ML-r²SCAN+rVV10 predicts that the Y4Ga2O(103) surface [I4/mmm, no. 139] has a vacuum work function of 2.68 eV. ML-r²SCAN+rVV10 predicts that Bi2Sn3Se6 [C2/m, no. 12] has an E_form of -0.41 eV atom⁻¹. ML-r²SCAN+rVV10 with HSE06 band edges gives P63/mmc WB2(10-12) on Fm-3m NaF(100) (remark: this method failed a lab check) an n-type barrier height of 3.79 eV. ML-r2SCAN meta-GGA predicts that NaZn4As3 [R-3m, no. 166] has a predicted energy gap of 0.32 eV.